{"formula": "Ru7TiO16", "sg": "Immm", "xc": "ML-r2SCAN", "C12 [GPa]": 96}